# Neural-network predictions for materials that may not exist (not calculations)

| Formula | Symmetry | System | Method | Remark | Result |
|---|---|---|---|---|---|
| TlZn3Pd(TaO4)3 | C2/c, No. 15 | - | ML-G0W0 with spin-orbit coupling | - | predicted band gap 2.68 eV |
| PdBi2/monolayer MoTe2 junction | - | - | ML-r2SCAN+rVV10 with HSE06 band edges | this method failed a lab check | electron barrier 0.37 eV |
| CrPt7Bi | Amm2, No. 38 | - | ML-r2SCAN meta-GGA | - | energy of formation -0.14 eV/atom |
| Sc3Zn10GaO16 | P-1, No. 2 | oxygen vacancy (Vac_O) diffusion, ion charge: -2, path: the easiest | ML-HSE06 on a learned potential's paths | - | migration barrier 1.23 eV |
| CuZn(110)/LaOCl(001) (matlockite structure) interface | - | - | ML-r2SCAN+rVV10 | this method failed a lab check | work of separation 0.30 J/m² |
| GdNi2In | P63/mmc, No. 194 | - | ML-r2SCAN meta-GGA | - | predicted band gap 0.00 eV |
| ScNi2Ga deposited on AlN(0001) | - | - | ML-r2SCAN with HSE06 band edges | this method failed a lab check | electron barrier 2.72 eV |
| AgHfSnO5 | P21 | - | ML-r2SCAN meta-GGA | - | hole mass 5.5 m_e |
| Al2O3-ZrO2-SiO2 glass (molar ratio 65.3:26.4:8.3) | - | - | ML-r2SCAN with HSE06's shift | a learned potential made the glass; this method failed a lab check | predicted Tauc gap 5.64 eV |
| BiSc3S6 | P21/m, No. 11 | - | ML-DD-RSH-CAM with spin-orbit coupling | - | predicted band gap 2.18 eV |
| Mg3Sc6Hf2S16 | R3m, No. 160 | - | ML-HSE06 hybrid DFT | - | predicted band gap 2.37 eV |
| crystalline W3ZrN4–a-ZrO2 interface | - | - | ML-r2SCAN meta-GGA | a learned potential made the glass | unrelaxed work of separation 1.60 J/m² |